Machine-learning estimates, not calculations

We ran ML-predicted r2SCAN+rVV10 on anti-ThCr2Si2-type La₂BiO₂(103) deposited on rock-salt NbN(100) and found that its interface separation energy is 1.42 J/m2.
We ran ML-predicted r2SCAN+rVV10 on P21/m TaS3(10-2) on P4/mcc NbTe4(100) and found that its interface separation energy is 0.21 J/m2.